crystal & symmetry & case & theory & result \\
\hline
trigonal MoRe$_3$C$_2$ & P3m1 & (01-12) slab & ML-DFT (r2SCAN) & specific surface energy 3.60 J/m^2 \\
Ti$_5$Ge$_3$ contact on CdTe(001) & - & - & ML-DFT (r2SCAN) & γ$_{int}$ 0.61 J/m^2 \\